{"formula": "Ca2Cu6P5", "sg": "I4/mmm", "xc": "ML-r2SCAN, quasi-harmonic to first order", "direction-averaged linear expansion coefficient αL(300 K) computed with the r2SCAN functional [ppm/°C]": 18}
{"formula": "film of Pb₂ZrTiO₆(100) [I4mm] [perovskite (110)] on Ag₂ZnSiS₄(010) [Pc]", "xc": "ML-r2SCAN+rVV10", "remark": "this method failed a lab check", "separation work [J/m²]": 0.9}